1. Mo3O7 [C2/m], (120) surface: ML-r2SCAN surface energy 0.76 J/m2
2. mercury tin selenide Hg2SnSe4 [I-42m], (110) facet: ML-r2SCAN surface energy 0.23 J/m2
3. Sc2Te2Se [Pnma], (100) surface: ML-r²SCAN+rVV10 surface energy 0.51 J/m2
4. GdNaCs2HF5(0001) surface [P3m1]: ML-r2SCAN surface energy 0.28 J/m2
5. Ca2SiSnO6 [P21/c], (10-1) surface: ML-r2SCAN surface energy 1.35 J/m2
6. BiIn3Te6 [R-3m], (0001) surface: ML-r²SCAN+rVV10 surface energy 0.14 J/m2
7. Sc4Zr intermetallic [I4/m], (231) facet: ML-r2SCAN surface energy 1.30 J/m2
8. potassium gallium molybdenum oxide KGaMo2O8 [C2/c], (110) facet: ML-r2SCAN surface energy 0.32 J/m2
9. Au5Zn2Al2 intermetallic [C2/m], (100) facet: ML-r2SCAN surface energy 0.85 J/m2
10. Y4CS3(100) surface [Pm-3m]: ML-PBEsol surface energy 0.79 J/m2
11. Ba3Rh2O9 [R-3m], (0001) surface: ML-r2SCAN surface energy 0.42 J/m2
12. VZnSi2O7(103) surface [I4/m]: ML-r²SCAN+U surface energy 0.92 J/m2
13. mercury tin selenide Hg4SnSe6 [C222], (001) facet: ML-r²SCAN+rVV10 surface energy 0.26 J/m2
14. cadmium gallium selenide Cd6Ga2Se9 [P-4n2], (211) facet: ML-r2SCAN surface energy 0.44 J/m2
15. PbCu2CaGeTe4(101) surface [P1]: ML-r²SCAN+rVV10 surface energy 0.43 J/m2
16. Ru3Pd2 intermetallic [R3m], (0001) facet: ML-r2SCAN surface energy 1.31 J/m2
17. yttrium selenide Y2Se3 [Pnma], (103) facet: ML-r²SCAN+rVV10 surface energy 0.81 J/m2
18. W3Rh intermetallic [Pm-3n], (211) facet: ML-r2SCAN surface energy 3.12 J/m2
19. scandium niobium gallium germanide Sc3NbGaGe7 [C2], (13-1) facet: ML-r2SCAN surface energy 1.15 J/m2
20. barium aluminum oxide BaAl2O4 [P21/m], (10-1) facet: ML-r2SCAN surface energy 0.78 J/m2
21. iron molybdenum sulfide FeMo4S8 [P3m1], (11-20) facet: ML-PBEsol surface energy 1.31 J/m2
22. LiSrP [F-43m], (110) surface: ML-r2SCAN surface energy 0.65 J/m2
23. Cu3Si [Pm-3m], (111) surface: ML-r2SCAN surface energy 1.20 J/m2
24. sodium barium scandium nitride NaBaSc3N4 [P42/m], (110) facet: ML-r²SCAN+rVV10 surface energy 1.17 J/m2
25. Ti8SiO(111) surface [C2221]: ML-PBEsol surface energy 2.24 J/m2
26. LaIn5 intermetallic [Immm], (101) facet: ML-r²SCAN+rVV10 surface energy 0.77 J/m2
27. ZnCo3Cu5Pd6 intermetallic [Immm], (103) facet: ML-LDA surface energy 2.00 J/m2
28. CdTeS4(11-2) surface [P21/c]: ML-r²SCAN+rVV10 surface energy 0.31 J/m2
29. ScNa2Th2N6 [I4/mmm], (001) surface: ML-PBEsol surface energy 0.33 J/m2
30. palladium carbide Pd5C [C2/m], (110) facet: ML-r2SCAN surface energy 1.57 J/m2
31. K3BSe3(10-12) surface [P63/m]: ML-r2SCAN surface energy 0.22 J/m2
32. lutetium vanadium carbide LuVC2 [R-3m], (10-14) facet: ML-r2SCAN surface energy 1.19 J/m2